# Approximate values from a learned model for real and hypothetical materials

Formula & Space group & Theory & Reflectance at 450 nm [%] \\
\hline
SmPt₂C₂ & P4/mbm, no. 127 & ML-r²SCAN & 36 \\
orthorhombic intermetallic Y$_6$Ag$_2$Zn & Immm, #71 & ML-r²SCAN & 51 \\
Hf6RhSb2 & P-62m & ML-r²SCAN & 47 \\
hexagonal LiIrGe (lithium iridium germanide) & P$\bar{6}$m2, #187 & ML-r²SCAN & 49 \\
trigonal La$_3$Sc$_3$Al$_3$Zn$_4$Ga$_2$ & P$\bar{3}$1m, #162 & ML-r²SCAN & 55 \\
Bi5Fe2 & P-4m2 & ML-r²SCAN & 63 \\
monoclinic Ni$_4$GaGe$_3$ (nickel gallium germanide) & Cm, #8 & ML-r²SCAN & 44 \\
Ba2MgZr7 & P-4m2 & ML-r²SCAN & 56 \\
CaLa9Sn2 & P4/mmm & ML-r²SCAN & 59 \\
tetragonal intermetallic CaAg$_8$Al$_4$ & I4/mmm, #139 & ML-r²SCAN & 64 \\
tetragonal Ti$_4$SbAu$_3$ & P4/mmm, #123 & ML-r²SCAN & 46 \\
Ca3MgFeSi3 & C2 & ML-r²SCAN & 46 \\
SrCu3Si & Cmcm & ML-r²SCAN & 53 \\
orthorhombic intermetallic Ca$_4$CuAu$_3$ & Pmm2, #25 & ML-r²SCAN & 49 \\
SrAl3 & R-3m & ML-r²SCAN & 64 \\
Fe8Cu & I4/mmm & ML-r²SCAN & 51 \\